A fitted model's guesses for materials that may not exist.

AlAs1−xPx (x = 0.375)/Al0.1875Ga0.8125As0.125P0.875 heterojunction on a (001) In0.5625Ga0.4375As substrate by ML-HSE06 + SOC (remark: this method failed a lab check) → CBO (second layer − the first layer) 0.0 eV
GaAs1−xPx (x = 0.1875)/AlAs1−xPx (x = 0.8125) heterojunction on a (001) GaAs0.125P0.875 substrate by ML-HSE06 + SOC (remark: this method failed a lab check) → CBO (second layer − the first layer) -0.6 eV